LaY4P5 in P4/mmm by ML-r²SCAN -> ħω_p 1.2 eV
Ag12TeS7 in R-3 by ML-r²SCAN -> ħω_p 1.7 eV
Ca5La2Tl3Ni5 in P4/mmm by ML-r²SCAN -> ħω_p 3.0 eV
Sc10Mn8CoPt in P4/nmm by ML-r²SCAN -> ħω_p 2.5 eV
W2Fe3Si in P6_3/mmc by ML-r²SCAN -> ħω_p 2.7 eV
Pt5AlI2 in I4/mmm by ML-r2SCAN+rVV10 -> ħω_p 2.6 eV
Mg2TiRh3 in P4/mmm by ML-r²SCAN -> ħω_p 4.4 eV
SrMg12ZnGaAg2 in Fmmm by ML-r²SCAN -> ħω_p 4.8 eV
S3Ag2 in P4/mmm by ML-r2SCAN+rVV10, from the Fermi surface -> mean free-carrier plasma frequency ωpl 3.0 eV
SrMg5Zn3 in Cmcm by ML-r²SCAN -> ħω_p 4.5 eV
La2Ag2Zn3 in P-4n2 by ML-r²SCAN -> ħω_p 3.2 eV
Ti8V8CrSi3Ge3Au in Cmcm by ML-r²SCAN -> ħω_p (r²SCAN) 2.0 eV
ScTiNi4Al2 in P4/mmm by ML-r²SCAN -> ħω_p 4.5 eV
BaMg9Zn9In2Pt2 in I-42m by ML-r²SCAN -> ħω_p 3.9 eV
Y5Mg3 in P4/mmm by ML-r²SCAN -> ħω_p 2.4 eV
Zr3RuCu2 in P-3m1 by ML-r²SCAN -> ħω_p 3.6 eV
Hg4NiSn in C2/c by ML-r²SCAN -> ħω_p 4.4 eV
V2Ru3Zn in P4/mmm by ML-r²SCAN -> ħω_p 3.4 eV
Pt5Rh6Ga in Immm by ML-r²SCAN -> ħω_p 4.2 eV
Y3PdGa12 in P4/mmm by ML-r²SCAN -> ħω_p 5.0 eV
Mg4Sb2NiSi in P-6m2 by ML-r²SCAN -> ħω_p 3.5 eV
Rh6Sn5Te in Fm-3m by ML-r²SCAN -> ħω_p (r²SCAN) 3.8 eV
V4AuRh3 in I4/mmm by ML-r²SCAN -> ħω_p 3.9 eV
Ca5Ag2In in I4/mcm by ML-r²SCAN -> ħω_p 2.6 eV
La2Pt6Ge3 in P-62m by ML-r²SCAN -> ħω_p 3.0 eV
Mg3Pd3Zn2 in R3m by ML-r²SCAN -> ħω_p 6.6 eV
Ca3Au2Si3 in Cmcm by ML-r²SCAN -> ħω_p 3.1 eV
W4ReSi10 in I4/m by ML-r²SCAN -> ħω_p 3.0 eV
LuHf3Al10Fe2Ru2 in Pm by ML-r²SCAN -> ħω_p 2.0 eV
Pt3Sn2Ge2 in C2/m by ML-r²SCAN -> ħω_p 5.2 eV
La6In5Al in Immm by ML-r²SCAN -> ħω_p 3.0 eV
KNbTe4 in P-6m2 by ML-r2SCAN+rVV10 -> ħω_p 1.7 eV